Approximate values from a learned model for possibly hypothetical materials (not first-principles results).

ML-hybrid DFT (HSE06) gives FeGeON (Pmc21) a n_max − n_min of 0.585.
ML-hybrid DFT (HSE06) gives LiZnAsO4 (I-4) a n_max − n_min of 0.022.
ML-hybrid DFT (HSE06) predicts that CuScTeS (Cc) has a n_max − n_min of 0.134.
ML-hybrid DFT (HSE06) predicts that CuCa6O(PO4)4 (R-3m) has a n_max − n_min of 0.028.
ML-r²SCAN, of the electrons alone, at long wavelengths predicts that Na2GaAlS4 (I-42m) has a n_max − n_min of 0.187.
ML-r²SCAN and r²SCAN+rVV10 gives InBi2S4Cl (Pmmm) a n_max − n_min of 0.467.
ML-DFT (r2SCAN) gives LiYO2 (P21/c) a n_max − n_min of 0.035.
ML-hybrid DFT (HSE06) gives DyAg3S3 (R-3) a n_max − n_min of 0.079.